* GaAsO2 (space group R-3m), (01-12) surface: ML-RPBE *CO adsorption energy ΔE from RPBE -0.18 eV
* Au(001) on LaInO3(100) (orthorhombic perovskite structure): ML-r²SCAN+rVV10 with HSE06 band edges φBn 2.03 eV
* monoclinic SrCaCrF7 (011) surface (space group P2/c), from the bulk band edges: ML-r²SCAN+U E_vac − E_VBM 6.99 eV
* monoclinic Rb3Pb2NpS6 (100) surface (space group C2/m): ML-r²SCAN+rVV10 E_vac − E_VBM 4.10 eV
* Pd(100)/MoS2 monolayer contact: ML-r²SCAN+rVV10 work of separation without relaxation 1.66 J/m^2
* amorphous Ti45Si28Ta27 oxynitride with 25% N: ML-r²SCAN (remark: a learned potential made the glass) E_form -2.40 eV/atom
* R-3m SrZrN2(10-14) on Fm-3m Cu(100): ML-r²SCAN+rVV10 (remark: this method failed a lab check) work of separation (WoS) 1.64 J/m^2
* Y2Pt5O13 (space group P-1): ML-r²SCAN+D4 predicted VBM–CBM gap 1.40 eV